{"formula": "cadmium sulfide (000-1)/Ti3Cu4 interface", "xc": "ML-r²SCAN with HSE06 band edges", "remark": "this method failed a lab check", "electron barrier [eV]": 0.32}
{"formula": "β-Ga2O3 (001)/Nb2AlC interface", "xc": "ML-r²SCAN with HSE06 band edges", "remark": "this method failed a lab check", "electron barrier [eV]": -0.02}
{"formula": "zinc oxide (000-1)/iridium monosilicide interface", "xc": "ML-r²SCAN with HSE06 band edges", "remark": "this method failed a lab check", "electron barrier [eV]": 0.21}
{"formula": "Hf2Ga3 on Ge(110)", "xc": "ML-r²SCAN with HSE06 band edges", "remark": "this method failed a lab check", "electron barrier [eV]": 0.49}
{"formula": "CdZnTe2 (001)/nickel monophosphide interface", "xc": "ML-r²SCAN with HSE06 band edges", "remark": "this method failed a lab check", "electron barrier [eV]": 0.79}
{"formula": "germanium (110)/LaZn4 interface", "xc": "ML-r²SCAN with HSE06 band edges", "remark": "this method failed a lab check", "electron barrier [eV]": 0.54}
{"formula": "indium phosphide (110)/PtSb interface", "xc": "ML-r²SCAN with HSE06 band edges", "remark": "this method failed a lab check", "electron barrier [eV]": 0.43}
{"formula": "ZrCu5 on H-terminated diamond(110)", "xc": "ML-r²SCAN with HSE06 band edges", "remark": "this method failed a lab check", "electron barrier [eV]": 4.81}
{"formula": "SiGe (001)/ruthenium dioxide interface", "xc": "ML-r²SCAN with HSE06 band edges", "remark": "this method failed a lab check", "electron barrier [eV]": 0.70}
{"formula": "silicon (001)/NbCr2 interface", "xc": "ML-r²SCAN with HSE06 band edges", "remark": "this method failed a lab check", "electron barrier [eV]": 0.45}
{"formula": "InAlP2 (001)/ErPt2 interface", "xc": "ML-r²SCAN with HSE06 band edges", "remark": "this method failed a lab check; 4f levels left out", "electron barrier [eV]": 0.90}
{"formula": "6H-SiC (0001)/Hf2Pd interface", "xc": "ML-r²SCAN with HSE06 band edges", "remark": "this method failed a lab check", "electron barrier [eV]": 0.84}
{"formula": "germanium (001)/CoGa3 interface", "xc": "ML-r²SCAN with HSE06 band edges", "remark": "this method failed a lab check", "electron barrier [eV]": 0.55}
{"formula": "MoN on Si(001), with segregated Zn", "xc": "ML-r²SCAN with HSE06 band edges", "remark": "this method failed a lab check", "electron barrier [eV]": 0.52}
{"formula": "germanium (001)/Ta2AlC interface", "xc": "ML-r²SCAN with HSE06 band edges", "remark": "this method failed a lab check", "electron barrier [eV]": 0.45}
{"formula": "zinc oxide (10-10)/BeAu interface", "xc": "ML-r²SCAN with HSE06 band edges", "remark": "this method failed a lab check", "electron barrier [eV]": -0.18}
{"formula": "CoAl on Si(110)", "xc": "ML-r²SCAN with HSE06 band edges", "remark": "this method failed a lab check", "electron barrier [eV]": 0.49}
{"formula": "AlGaSb2 (001)/scandium diboride interface", "xc": "ML-r²SCAN with HSE06 band edges", "remark": "this method failed a lab check", "electron barrier [eV]": 0.44}
{"formula": "Y5Ge3 on c-BN(001)", "xc": "ML-r²SCAN with HSE06 band edges", "remark": "this method failed a lab check", "electron barrier [eV]": 3.31}
{"formula": "gallium phosphide (001)/pentatungsten trisilicide interface", "xc": "ML-r²SCAN with HSE06 band edges", "remark": "this method failed a lab check", "electron barrier [eV]": 1.20}
{"formula": "ZrGe on InGaAs2(001)", "xc": "ML-r²SCAN with HSE06 band edges", "remark": "this method failed a lab check", "electron barrier [eV]": -0.12}
{"formula": "AlGaN2 (10-10)/scandium monosilicide interface", "xc": "ML-r²SCAN with HSE06 band edges", "remark": "this method failed a lab check", "electron barrier [eV]": 1.71}
{"formula": "HfNi2Ga on InAlAs2(001)", "xc": "ML-r²SCAN with HSE06 band edges", "remark": "this method failed a lab check", "electron barrier [eV]": 0.45}
{"formula": "gallium antimonide (110)/Nb4N5 interface", "xc": "ML-r²SCAN with HSE06 band edges", "remark": "this method failed a lab check", "electron barrier [eV]": 0.47}
{"formula": "RhGe on Ge(110)", "xc": "ML-r²SCAN with HSE06 band edges", "remark": "this method failed a lab check", "electron barrier [eV]": 0.64}
{"formula": "CaSi on diamond(111)", "xc": "ML-r²SCAN with HSE06 band edges", "remark": "this method failed a lab check", "electron barrier [eV]": 3.92}
{"formula": "InGaAs2 (001)/LaZn interface", "xc": "ML-r²SCAN with HSE06 band edges", "remark": "this method failed a lab check", "electron barrier [eV]": -0.41}
{"formula": "SiGe (110)/CaAu5 interface", "xc": "ML-r²SCAN with HSE06 band edges", "remark": "this method failed a lab check", "electron barrier [eV]": 0.79}
{"formula": "InAlAs2 (001)/YIn3 interface", "xc": "ML-r²SCAN with HSE06 band edges", "remark": "this method failed a lab check", "electron barrier [eV]": 0.20}
{"formula": "InAlAs2 (001)/copper(II) sulfide interface", "xc": "ML-r²SCAN with HSE06 band edges", "remark": "this method failed a lab check", "electron barrier [eV]": 0.66}
{"formula": "gallium phosphide (001)/LaIr2 interface", "xc": "ML-r²SCAN with HSE06 band edges", "remark": "this method failed a lab check", "electron barrier [eV]": 1.05}
{"formula": "SiGe (110)/PtSn2 interface", "xc": "ML-r²SCAN with HSE06 band edges", "remark": "this method failed a lab check", "electron barrier [eV]": 0.83}